As2CoNbRuTi in #6 was studied in ML-r2SCAN, where its effective mass of holes equals 1.14 m_0.